A machine-learned model estimated all of the following values to approximate the stated functional; they are not calculations or measurements. Some random noise has been added.

Q: What is the ML-HSE06 pairing energy (isolated neutral defects minus neutral pair, positive if bound) for the nearest-neighbour pair of Se at a site normally held by O and one Al atom in an interstitial position in La2O3? A: -0.5 eV.
Based on ML-HSE06, the pair binding energy (energy of the isolated neutral defects minus that of the neutral pair) for a complex of F occupying one O site and a single Cd atom replacing Hf at nearest-neighbour separation in polar orthorhombic HfO2 is estimated at 5.1 eV.
This section concerns TiO2 (P42/mnm) with vanadium on the Ti sublattice sitting right next to one La atom in place of a host Ti atom, whose binding energy (separated minus paired, all defects neutral) in ML-HSE06 is 3.2 eV.
For the defect-defect binding energy of a defect pair in In0.5Ga0.5As, with In and Ga in alternate (001) planes (the real alloy is mostly random) with the Sr_In substitutional defect next to the Zn_i defect (remark: all defects neutral), ML-HSE06 yields 1.74 eV.
For reference, the ML-HSE06 pair binding energy (neutral charge states, negative if unbound) for a pair of adjacent defects in zinc-blende AlAs comprising an extra Mo atom between lattice sites and an interstitial H atom is 1.6 eV.
The ML-HSE06 value of the defect-pair binding energy for the Bi-on-Sn substitution paired with the P-on-O substitution at nearest-neighbour distance in SnO (P4/nmm) (remark: all defects neutral) is 0.9 eV.
Within ML-HSE06, the binding energy (neutral pair relative to its separate neutral parts, positive if bound) for a defect pair in Sc2O3 with an extra Sc atom between lattice sites next to Te occupying one O site comes to about 0.0 eV.
What does ML-HSE06 give for the neutral complex binding energy of S at a site normally held by O adjacent to Sn at a site normally held by Cu in Cu2O (Pn-3m)? -0.8 eV.
For reference, the ML-HSE06 pair binding energy (neutral charge states, negative if unbound) for an extra N atom between lattice sites and interstitial S on neighbouring sites in AlAs is 1.04 eV.
Q: What is the ML-HSE06 pair binding strength (energy by which the neutral pair lies below its separate neutral constituents) for Br substituting for Te and the C-on-Zn substitution side by side in ZnTe? A: about 1.07 eV.
The short answer is that the ML-HSE06 pair dissociation energy (energy needed to split the neutral pair into isolated neutral defects) for the first-neighbour pair formed by interstitial Co and Bi on the O sublattice in orthorhombic Si2N2O is 3.72 eV.
Property: pair binding strength (energy by which the neutral pair lies below its separate neutral constituents); system: P on the O sublattice adjacent to the Pd-on-Al substitution in α-Al2O3; ML-HSE06 value: 2.6 eV.
Note that the ML-HSE06 neutral binding energy (referenced to the two isolated neutral defects, positive if pairing is favoured) for substitutional Te on the O site and substitutional B on the Zr site side by side in ZrO2 is 3.50 eV.
Modelling a pair of adjacent defects in TiO2 (I41/amd) comprising substitutional N on the O site and the Ru interstitial (remark: all defects neutral) with ML-HSE06, one finds that the binding energy is about 2.95 eV.
The ML-HSE06 functional places the binding energy (drop in energy from two distant neutral defects to one neutral pair) for GaSb containing the Ta interstitial and S at an interstitial site as nearest neighbours at about 0.59 eV.
